Estimates from a network trained on simulations for possibly hypothetical materials (not first-principles results).

According to ML-r2SCAN meta-GGA, WCa2SeO8 (space group P2) has a modulus of rigidity of 39.8 GPa.